ML estimates (not first-principles results).

ML-r²SCAN+rVV10 gives Be2MgS3 (R3m, no. 160) an average LTC at 300 K excluding isotope scattering, from r2SCAN Boltzmann transport calculations of 22.1 W/(m K). ML-r²SCAN+rVV10 predicts that SnCuLa3S7(10-10) surface (P63, no. 173) has a surface energy of 0.75 J/m2.